# ML estimates

an ML model of the study of adsorption in HSE06 (starting from r²SCAN's structures) run on HfTiSb (I4/mmm), (110) slab finished: energy of adsorption of NH from the Heyd–Scuseria–Ernzerhof (HSE06) functional = -2.1 eV
an ML model of the study of adsorption in HSE06+D4 (starting from r²SCAN+rVV10's structures) run on In4Sc2S9 (Iba2), (100) surface finished: HSE06-D4 adsorption energy of OH = 0.7 eV